Estimated by a model fitted to DFT

With ML-estimated hybrid DFT (HSE06), we obtain for Y on Hf's site next to interstitial Cu in HfO2 (Pca21) (remark: shallow levels aren't counted) a transition level above valence band (+2/+1) of 0.68 eV.